Approximate values from a learned model for real and hypothetical materials.

According to ML-r2SCAN, AmPS4 (I4_1/acd) has a F_vib(1000 K) of -347 meV/atom.

At the ML-r2SCAN level, BaMnTeCl6 (P-1) shows a F_vib(1000 K) of -466 meV/atom.

At the ML-r2SCAN+rVV10 level, KSrGeSe4 (P2_1) shows a F_vib(1000 K) of -479 meV/atom.

At the ML-r2SCAN+rVV10 level, C14H14MnI2O5S2 (C2/c) shows a F_vib(1000 K) of -3 meV/atom.